Estimated by a model fitted to DFT

* WN(0001) [P-6m2] on a TlErS2(0001) [R-3m] substrate: estimated r²SCAN+rVV10 (remark: this method failed a lab check: work of separation) ideal work of separation (W_sep) 1.18 J/m2
* R-3m AgScO2(0001) on Pmmn CrSBr(001): estimated r²SCAN+rVV10 ideal work of separation (W_sep) 0.6 J/m2
* Ca3PN(100) [Pm-3m] on a Ca4Bi2O(001) [I4/mmm] substrate: estimated r²SCAN+rVV10 ideal work of separation (W_sep) 0.99 J/m2
* I4/mcm CuAl2(101) on Cmcm MgTi2O5(001): estimated r²SCAN+rVV10 (remark: this method failed a lab check: work of separation) ideal work of separation (W_sep) 1.43 J/m2
* I-42d CuInSe2(101) on P63/mmc MoS2(0001): estimated r²SCAN+rVV10 ideal work of separation (W_sep) 0.23 J/m2
* P21/c Ba2TiO4(001) on C2/c BiVO4(110): estimated r²SCAN+rVV10 ideal work of separation (W_sep) 0.94 J/m2
* YRh2(111) [Fd-3m] on a Ti5Al2C3(0001) [R-3m] substrate: estimated r²SCAN+rVV10 ideal work of separation (W_sep) 3.82 J/m2
* CaWO4(101) [I4_1/a] on a LaNbO4(110) [C2/c] substrate: estimated r²SCAN+rVV10 ideal work of separation (W_sep) 2.1 J/m2
* IrO2(110) [P4_2/mnm] on a BeO2H2(001) [P2_12_12_1] substrate: estimated r²SCAN+rVV10 (remark: this method failed a lab check: work of separation) ideal work of separation (W_sep) 1.28 J/m2
* P21/m Ir4Si5(100) on Fm-3m Rb2TeCl6(111): estimated r²SCAN+rVV10 (remark: this method failed a lab check: work of separation) ideal work of separation (W_sep) 0.48 J/m2
* Cu2ZnGeSe4(101) [I-42m] on a RbLuO2(10-14) [R-3m] substrate: estimated r²SCAN+rVV10 ideal work of separation (W_sep) 0.6 J/m2
* Co2Al9(001) [P2_1/c] on a NaCl(100) [Fm-3m] substrate: estimated r²SCAN+rVV10 (remark: this method failed a lab check: work of separation) ideal work of separation (W_sep) 0.34 J/m2